Machine-learning estimates, not calculations

We ran estimated HSE on the Si–Cr complex (Si_Hf–Crᵢ) in monoclinic hafnium oxide (remark: shallow levels aren't counted) and found that its ε(+1/+2) − E_v is 2.95 eV.